As(0001)/1L BiOBr contact; ML-r²SCAN+rVV10; unrelaxed work of separation 0.24 J/m²
TiS₂/1L SnS₂ contact; ML-r²SCAN+rVV10; unrelaxed work of separation 0.23 J/m²
monolayer ZrSe2 on TaN(100); ML-r²SCAN+rVV10; unrelaxed work of separation 1.69 J/m²
Re(0001)/1L PbI₂ contact; ML-r²SCAN+rVV10; unrelaxed work of separation 0.68 J/m²
AuAl₂(111)/1L PtS₂ contact; ML-r²SCAN+rVV10; unrelaxed work of separation 1.14 J/m²
AuAl₂(111)/1L InSe contact; ML-r²SCAN+rVV10; unrelaxed work of separation 0.50 J/m²
NiAl(110)/1L ZrS₂ contact; ML-r²SCAN+rVV10; unrelaxed work of separation 0.89 J/m²
monolayer WSSe (S side down) on PtTe2; ML-r²SCAN+rVV10; unrelaxed work of separation 0.29 J/m²
Ag(110)/1L ZrS₃ contact; ML-r²SCAN+rVV10; unrelaxed work of separation 0.76 J/m²
monolayer MoTe2 on VN(100); ML-r²SCAN+rVV10; unrelaxed work of separation 0.61 J/m²
Ir(100)/1L HfSe₂ contact; ML-r²SCAN+rVV10; unrelaxed work of separation 1.54 J/m²
Cd(0001)/1L h-BN contact; ML-r²SCAN+rVV10; unrelaxed work of separation 0.32 J/m²
monolayer Bi2Te3 on ZrSiTe; ML-r²SCAN+rVV10; unrelaxed work of separation 0.27 J/m²
TaSe₂/1L WSe₂ contact; ML-r²SCAN+rVV10; unrelaxed work of separation 0.32 J/m²
TiN(110)/1L ZrS₃ contact; ML-r²SCAN+rVV10; unrelaxed work of separation 2.94 J/m²
NbC(100)/1L PdS₂ contact; ML-r²SCAN+rVV10; unrelaxed work of separation 0.99 J/m²
Td-WTe₂/1L HfS₂ contact; ML-r²SCAN+rVV10; unrelaxed work of separation 0.25 J/m²
NbC(100)/1L BiOBr contact; ML-r²SCAN+rVV10; unrelaxed work of separation 0.45 J/m²
VSe₂/1L h-BN contact; ML-r²SCAN+rVV10; unrelaxed work of separation 0.28 J/m²
In(001)/1L HfS₂ contact; ML-r²SCAN+rVV10; unrelaxed work of separation 0.45 J/m²
monolayer BiOI on graphite; ML-r²SCAN+rVV10; unrelaxed work of separation 0.26 J/m²
monolayer MoS2 on Cu(111); ML-r²SCAN+rVV10; unrelaxed work of separation 1.00 J/m²
monolayer HfS2 on Mo(111); ML-r²SCAN+rVV10; unrelaxed work of separation 2.15 J/m²
NiTe₂/1L HfS₂ contact; ML-r²SCAN+rVV10; unrelaxed work of separation 0.28 J/m²